Surrogate-model predictions

Ni₃Se₂ (011̄2) on MgPd (110)
functional: surrogate r2SCAN+rVV10
interface separation energy: 1.17 J/m²

Mo (111) on VTc (110)
functional: surrogate r2SCAN+rVV10
interface separation energy: 4.76 J/m²

Cr₃C₂ (100) on HgF₂ (100)
functional: surrogate r2SCAN+rVV10
remark: this method failed a lab check: work of separation
interface separation energy: 3.73 J/m²

Fm-3m YH2(111) on P4/mmm CoPt(001)
functional: surrogate r2SCAN+rVV10
interface separation energy: 2.95 J/m²

CoSi (110) on AcOCl (001)
functional: surrogate r2SCAN+rVV10
remark: this method failed a lab check: work of separation
interface separation energy: 0.36 J/m²

Ac (111) on Ti₅Si₄ (100)
functional: surrogate r2SCAN+rVV10
interface separation energy: 2.44 J/m²

Hf (101̄1) on FeRh (100)
functional: surrogate r2SCAN+rVV10
interface separation energy: 4.41 J/m²

RuIn₃ (101) on BeSe (110)
functional: surrogate r2SCAN+rVV10
interface separation energy: 0.83 J/m²

CuZn (110)/MgF₂ (100) interface
functional: surrogate r2SCAN+rVV10
remark: this method failed a lab check: a work of adhesion's change between two substrates
work of interfacial separation per unit area: 0.28 J/m²

Pa-3 PdSb2(110) on P6/mmm TaB2(10-12)
functional: surrogate r2SCAN+rVV10
interface separation energy: 2.72 J/m²

NiAl (110)/rutile-type SiO₂ (100) interface
functional: surrogate r2SCAN+rVV10
remark: this method failed a lab check: a work of adhesion's change between two substrates
work of interfacial separation per unit area: 0.28 J/m²

TiTc (111) on SnS (100)
functional: surrogate r2SCAN+rVV10
remark: this method failed a lab check: work of separation
interface separation energy: 2.89 J/m²

β-Co (111) on Ba₂ZnAs₂ (010)
functional: surrogate r2SCAN+rVV10
remark: this method failed a lab check: work of separation
interface separation energy: 1.29 J/m²

Nb₂B₃ (010) on Ni₃C (101̄4)
functional: surrogate r2SCAN+rVV10
interface separation energy: 5.4 J/m²

Nb (100) on TaAs (101)
functional: surrogate r2SCAN+rVV10
interface separation energy: 4.09 J/m²

W(110) on MgF2(100) (rutile structure)
functional: surrogate r2SCAN+rVV10
remark: this method failed a lab check: a work of adhesion's change between two substrates
work of interfacial separation per unit area: 0.65 J/m²